At the ML-DFT (r2SCAN) level, Na3B [P63/mcm] shows a density of 1.31 g/cm³.
At the ML-DFT (r2SCAN) level, Ca2Rh4ZnSn3 [P-4m2] shows a density of 7.47 g/cm³.
At the ML-r2SCAN+rVV10 level, CaGeTe2 [P3m1] shows a density of 4.98 g/cm³.
At the ML-DFT (r2SCAN) level, IrO [C2/m] shows a density of 14.4 g/cm³.
According to ML-DFT (r2SCAN), Mn4O3 [I-43d] has a density of 5.29 g/cm³.
At the ML-DFT (r2SCAN) level, Ni7In8CrF40 [P-1] shows a density of 4.86 g/cm³.
At the ML-DFT (r2SCAN) level, PbYbC2Br [P222_1] shows a density of 7.32 g/cm³.
At the ML-r2SCAN+rVV10 level, Hf12Ti2CdGa4C8Bi4 [P2/m] shows a density of 10.8 g/cm³.